Compound; Space group; System; Functional; Heat capacity weighted anharmonic linewidth percent of frequency
CaMoSeS3; #2; calculated at 300 K; ML-r2SCAN+rVV10; 3.20
Sr5Ti2Cu6PbBr4O14; #1; calculated at 300 K; ML-DFT (r2SCAN); 4.00
SrZnAsF; #129; calculated at 300 K; ML-DFT (r2SCAN); 2.17
SrB4S7; #31; calculated at 300 K; ML-DFT (r2SCAN); 1.00
Rb2HgO2; I4/mmm; at 300 K; ML-DFT (r2SCAN); 4.73
K2CoSe2; #72; calculated at 300 K; ML-r2SCAN+rVV10; 2.75
SrVSeO6; #163; calculated at 300 K; ML-DFT (r2SCAN); 2.37
KBi(SO4)2; #2; calculated at 300 K; ML-DFT (r2SCAN); 7.03
Pr2Se2S; #71; calculated at 300 K; ML-r2SCAN+rVV10; 1.75
Ni5Au2O8; C2; at 300 K; ML-DFT (r2SCAN); 1.65
La3GaO6; R-3; at 300 K; ML-DFT (r2SCAN); 3.37
Ba4BeO5; #4; calculated at 300 K; ML-DFT (r2SCAN); 6.76